1. Ca₃WO₆ (tricalcium tungstate) (space group R3̄), Ca vacancy, in the growth that favours it most: ML-r2SCAN with HSE06 band edges (remark: further charges may be stable) energy of defect formation with the Fermi level at the gap centre 2.11 eV
2. BP (space group F-43m), Be on B's site, in the growth that favours it most: ML-r2SCAN with HSE06 band edges (remark: further charges may be stable) energy of defect formation with the Fermi level at the gap centre 0.76 eV
3. CaAl2O4 (space group Cmcm), Cr on Ca's site, in the growth that favours it most: ML-r2SCAN with HSE06 band edges (remark: further charges may be stable) energy of defect formation with the Fermi level at the gap centre 1.15 eV
4. Zn₂Cu₄Ge₃Te₄Se₄S (space group P1), Se on the Te site, in the growth that favours it most: ML-r2SCAN+rVV10 with HSE06 band edges (remark: further charges may be stable) energy of defect formation with the Fermi level at the gap centre -0.03 eV
5. lithium magnesium aluminum sulfide (LiMg₂AlS₄) (space group I4̄2m), Nd substitutional on Li, in the growth that favours it most: ML-r2SCAN+rVV10 with HSE06 band edges (remark: further charges may be stable) energy of defect formation with the Fermi level at the gap centre 1.35 eV
6. In₂O₃ (diindium trioxide) (space group R3̄c), Te substitutional on O, in the growth that favours it most: ML-r2SCAN with HSE06 band edges (remark: further charges may be stable) energy of defect formation with the Fermi level at the gap centre 2.16 eV
7. RbNpO₂(CO₃) (space group P2₁), Cl substitutional on O: an ML model of the study of a defect (r2SCAN, against HSE06's band edges) (remark: further charges may be stable) mid-gap defect formation energy in the most favourable chemical-potential limit 1.63 eV
8. Zn₂SnO₄ (dizinc stannate) (space group Cmmm), Ta substitutional on Zn, in the growth that favours it most: ML-r2SCAN with HSE06 band edges (remark: further charges may be stable) energy of defect formation with the Fermi level at the gap centre -0.98 eV
9. Er₄W₂S₃O₉ (space group P1̄), Sr substitutional on Er, in the growth that favours it most: ML-r2SCAN with HSE06 band edges (remark: further charges may be stable) energy of defect formation with the Fermi level at the gap centre 0.61 eV
10. Bi2O2Se (space group C2/c), F on O's site, in the growth that favours it most: ML-r2SCAN+rVV10 with HSE06 band edges (remark: further charges may be stable) energy of defect formation with the Fermi level at the gap centre -0.33 eV
11. ordered In₀.₅Al₀.₅Sb (space group R3m), Sb self-interstitial, in the growth that favours it most: ML-r2SCAN+rVV10 with HSE06 band edges (remark: further charges may be stable) energy of defect formation with the Fermi level at the gap centre 2.83 eV
12. Ta₆Zn₃Se₂₈S₂ (space group P4/mmm), Al substitutional on Zn, in the growth that favours it most: ML-r2SCAN with HSE06 band edges (remark: further charges may be stable) energy of defect formation with the Fermi level at the gap centre 0.61 eV
13. ordered Hg₀.₅Mg₀.₅S (space group P4̄m2), Hg self-interstitial, in the growth that favours it most: ML-r2SCAN with HSE06 band edges (remark: further charges may be stable) energy of defect formation with the Fermi level at the gap centre 1.25 eV
14. In2Se5 (space group C2/m), Zn on In's site: an ML model of the study of a defect (r2SCAN+rVV10, against HSE06's band edges, with one trapped carrier's self-interaction removed) (remark: further charges may be stable) mid-gap defect formation energy in the most favourable chemical-potential limit 0.12 eV
15. AlSiP (space group P3m1), Se substitutional on P, in the growth that favours it most: ML-r2SCAN with HSE06 band edges (remark: further charges may be stable) energy of defect formation with the Fermi level at the gap centre 0.05 eV
16. Na₂NbInMo₂O₁₁ (space group P2/c), In on the Na site, in the growth that favours it most: ML-r2SCAN with HSE06 band edges (remark: further charges may be stable) energy of defect formation with the Fermi level at the gap centre -1.02 eV
17. Y₃SbO₇ (space group P1̄), C substitutional on Sb, in the growth that favours it most: ML-r2SCAN with HSE06 band edges (remark: further charges may be stable) energy of defect formation with the Fermi level at the gap centre 2.60 eV
18. LiP2 (space group Pa-3), Ge on P's site, in the growth that favours it most: ML-r2SCAN with HSE06 band edges (remark: further charges may be stable) energy of defect formation with the Fermi level at the gap centre 0.70 eV
19. strontium calcium antimonide (Sr₂CaSb₂) (space group Ibam), C substitutional on Sb, in the growth that favours it most: ML-r2SCAN+rVV10 with HSE06 band edges (remark: further charges may be stable) energy of defect formation with the Fermi level at the gap centre 3.03 eV
20. Bi₂O₃ (bismuth sesquioxide) (space group P3̄m1), Pb substitutional on Bi, in the growth that favours it most: ML-r2SCAN with HSE06 band edges (remark: further charges may be stable) energy of defect formation with the Fermi level at the gap centre 0.18 eV
21. ScTaO₄ (scandium orthotantalate) (space group P2/c), interstitial H atom: an ML model of the study of a defect (r2SCAN, against HSE06's band edges, with one trapped carrier's self-interaction removed) (remark: further charges may be stable) mid-gap defect formation energy in the most favourable chemical-potential limit 0.47 eV
22. ZnSb₂O₄ (zinc antimonite) (space group P4₂/mbc), Br substitutional on O, in the growth that favours it most: ML-r2SCAN with HSE06 band edges (remark: further charges may be stable) energy of defect formation with the Fermi level at the gap centre 1.00 eV
23. scandium palladium antimonide (ScPdSb) (space group F4̄3m), Te substitutional on Sb, in the growth that favours it most: ML-r2SCAN with HSE06 band edges (remark: further charges may be stable) energy of defect formation with the Fermi level at the gap centre 0.57 eV
24. yttrium titanium oxide (Y₂TiO₅) (space group Pnma), interstitial Li atom: an ML model of the study of a defect (r2SCAN, against HSE06's band edges) (remark: further charges may be stable) mid-gap defect formation energy in the most favourable chemical-potential limit -0.85 eV
25. CaSiO₃ (monocalcium silicate) (space group C2/c), Dy substitutional on Ca, in the growth that favours it most: ML-r2SCAN with HSE06 band edges (remark: further charges may be stable) energy of defect formation with the Fermi level at the gap centre -0.98 eV
26. Na₁₀Mg₁₀Se₄S₆O₅ (space group P1), interstitial Zn atom: an ML model of the study of a defect (r2SCAN, against HSE06's band edges) (remark: further charges may be stable) mid-gap defect formation energy in the most favourable chemical-potential limit 1.79 eV
27. beryllium zinc cadmium selenide (Be₉Zn₆CdSe₁₆) (space group Cc), Na substitutional on Cd: an ML model of the study of a defect (r2SCAN+rVV10, against HSE06's band edges, with one trapped carrier's self-interaction removed) (remark: further charges may be stable) mid-gap defect formation energy in the most favourable chemical-potential limit -0.09 eV
28. WSe₂ (tungsten(IV) selenide) (space group P6₃/mmc), As substitutional on Se, in the growth that favours it most: ML-r2SCAN+rVV10 with HSE06 band edges (remark: further charges may be stable) energy of defect formation with the Fermi level at the gap centre 0.31 eV
29. Ag₂Al₂Se₃S (space group C2), F substitutional on S, in the growth that favours it most: ML-r2SCAN with HSE06 band edges (remark: further charges may be stable) energy of defect formation with the Fermi level at the gap centre 1.64 eV
30. Bi14MoO24 (space group P1), interstitial C: an ML model of the study of a defect (r2SCAN, against HSE06's band edges) (remark: further charges may be stable) mid-gap defect formation energy in the most favourable chemical-potential limit 1.08 eV
31. RuP4 (space group C2/c), interstitial H: an ML model of the study of a defect (r2SCAN, against HSE06's band edges) (remark: further charges may be stable) mid-gap defect formation energy in the most favourable chemical-potential limit 1.64 eV
32. Th3Fe3Te5S4 (space group Pc), Te on Fe's site, in the growth that favours it most: ML-r2SCAN+rVV10 with HSE06 band edges (remark: further charges may be stable) energy of defect formation with the Fermi level at the gap centre 1.67 eV